| Compound | Symmetry | Theory | Shear modulus [GPa] |
|---|---|---|---|
| Pt7Pd5BiLa2Ba | Cmc2_1 | ML-r2SCAN+rVV10 | 48 |